Source of all values: a machine-learned model estimating the named method's output, not calculations or measurements. Some random noise has been added.

The ML-r2SCAN functional places the interfacial dopant segregation energy for substitutional Be placed at the TiSi (FeB type)-on-Ge(110) interface (remark: an idealized interface) at -0.53 eV.
For reference, the ML-r2SCAN segregation energy per dopant atom for the amorphous Al₀.₉Mg₀.₁O₁.₄₅/SiGe(001) interface with the Ni interstitial (remark: an idealized interface; a learned potential made the glass) is 0.1 eV.
According to ML-r2SCAN, the segregation energy (final minus initial energy as the dopant leaves the semiconductor interior for the best interface site) for a single O interstitial at the interface that Ge(111) forms with Bi (remark: an idealized interface) equals about -0.9 eV.
For Y₂In on SiGe(001) with Zn at an interstitial site at the interface (remark: an idealized interface), the best-site segregation energy (interface minus semiconductor interior) expected from ML-r2SCAN is about -2.5 eV.
Q: What is the ML-r2SCAN best-site segregation energy (interface minus semiconductor interior) for an interface between PtSi (MnP type) and Ge(111) containing one Mo atom in an interstitial position (remark: an idealized interface)? A: -2.00 eV.
ML-r2SCAN interface segregation energy (referenced to the dopant inside the semiconductor, negative if the best interface site attracts it) for Ge at a site normally held by Si at the plane of contact between BaGe and Si(111) (remark: an idealized interface): -0.4 eV.
In this work, the segregation energy per atom (most stable interface position minus a position inside the semiconductor) for an interface between amorphous Ta₀.₆Si₀.₄O₂.₃ and Si(001) containing the B_Si substitutional defect (remark: an idealized interface; a learned potential made the glass) at the ML-r2SCAN level is -0.4 eV.
For reference, the ML-r2SCAN bulk-to-interface segregation energy for the Mo₂N/Ge(001) heterointerface hosting one Sb atom in place of a host Ge atom (remark: an idealized interface) is -0.51 eV.
In ML-r2SCAN, the minimum segregation energy (interface minus semiconductor interior, at the most favourable site) associated with one Mo atom in an interstitial position at the Ru (hcp)/Ge(110) interface (remark: an idealized interface) is -3.9 eV.
For ZrW₂ on Si(001) with the B-on-Si substitution at the interface (remark: an idealized interface), ML-r2SCAN gives the interfacial dopant segregation energy as about -1.07 eV.
ML-r2SCAN puts the segregation energy (energy change on moving the dopant from inside the semiconductor to its most stable interface site) for a single S interstitial at the interface of TaNi₂ on Si(111) (remark: an idealized interface) at -1.44 eV.
For the interface segregation energy (lowest-energy interface site minus semiconductor bulk site) for the P-on-Si substitution at the interface that Si(111) forms with Zr₅Ge₃ (Mn5Si3 type) (remark: an idealized interface), the ML-r2SCAN value is about -1.4 eV.
According to ML-r2SCAN, the bulk-to-interface segregation energy for a single Mo interstitial at the buried interface of amorphous Al₂Ti₂O₇-covered Si(001) (remark: an idealized interface; a learned potential made the glass) equals about 0.2 eV.
As for the Rh₂Ge/Si(001) interface with the Pt_i defect (remark: an idealized interface), the segregation energy (negative when the best interface site is more stable than a site inside the semiconductor) with ML-r2SCAN comes out at -1.9 eV.
The ML-r2SCAN number for the dopant segregation energy of one Bi atom in place of a host Si atom in the interfacial region of HfSn (relaxed from COD 2310242)/Si(001) (remark: an idealized interface) is -1.2 eV.
If ML-r2SCAN is used for an interface between VSi₂ and Si(110) containing the Fe_i defect (remark: an idealized interface), the resulting interface segregation energy is about -2.6 eV.
Note on the Sn_Ge substitutional defect at the plane of contact between Lu₃Si₅ and Ge(110) (remark: an idealized interface): interfacial dopant segregation energy with ML-r2SCAN is -0.3 eV.
For Y₂In (relaxed from COD 1539401) on Si(111) with one Bi atom in place of a host Si atom at the interface (remark: an idealized interface), the segregation energy (dopant energy at the best interface site minus that inside the semiconductor) expected from ML-r2SCAN is -1.3 eV.
